None of the values below was calculated or measured; each is a machine-learned estimate of what the named method would yield. Some random noise has been added.

The ML-predicted r²SCAN+rVV10 prediction for the interfacial work of separation of Pd (111) on polar orthorhombic hafnia-structured ZrO2 (110) with 1.2e15 atoms/cm² of O where the two meet (remark: this method failed a lab check: a work of adhesion's change between two substrates) is 1.08 J m⁻².
For the complex formed by boron at a substitutional site and cadmium at a substitutional site (B_{Si}–Cd_{Si}) in Si-I, the binding energy E_b (neutral pair from neutral constituents, positive if bound) expected from ML-predicted HSE06 is 0.51 eV.
In the case of an interface between amorphous Ga0.7La0.3O1.5 and Si (100) containing H at an interstitial site (remark: an idealized interface; a learned potential made the glass), the dopant segregation energy (positive if the dopant prefers the semiconductor interior to every interface site) from ML-predicted r2SCAN is about -1.21 eV.
For the N_{i}-Pt_{i} complex in rutile tin(IV) oxide (P42/mnm), the association energy (positive if bound) for neutral pair from neutral constituents expected from ML-predicted HSE06 is 3.2 eV.
